ML-r²SCAN gives C2 Cl2 Lu10 N9 Sc6 in P2$_{1}$/c, no. 14 a ρ × λ (worst axis) of 74 ×10⁻¹⁶ Ω m².
ML-r²SCAN predicts that double perovskite Nd$_{2}$MgTiO$_{6}$ has a lattice vibrational free energy at 600 K of -49 meV atom⁻¹.